NaBiPt5O10 in P4mm, #99 / ML-r2SCAN meta-GGA / ΔH_f: -0.81 eV atom⁻¹